All results below come from a machine-learned surrogate that estimates what the named method would give; none is a calculation or measurement. Some random noise has been added.

ML-estimated DFT-HSE06 binding energy E_b (positive = bound) for neutral pair from neutral constituents for Mo on Cd's site next to interstitial Cu in zinc-blende CdTe (F-43m): 0.77 eV.
If you need the pairing energy for neutral defects (positive = bound) for Vac(Zr)-Co(Zr) in baddeleyite (zirconia), ML-estimated DFT-HSE06 gives -0.31 eV.
In this work, the binding energy (positive if they attract) (between neutral defects) for the Agᵢ-Alᵢ associate in 2H-WSe₂ at the ML-estimated DFT-HSE06 level is 0.5 eV.
For C on O's site next to S on O's site in rutile TiO2 (P42/mnm), we find the ML-estimated DFT-HSE06 complex binding energy (neutral pair from neutral constituents, positive means attraction) to be about 0.9 eV.
The entry for a complex of lithium at an interstitial site and scandium at an interstitial site (Li_i–Sc_i) in cubic Y2O3 (Ia-3, cubic) records the ML-estimated DFT-HSE06 Eb (neutral defects, > 0 is attractive) as 0.2 eV.
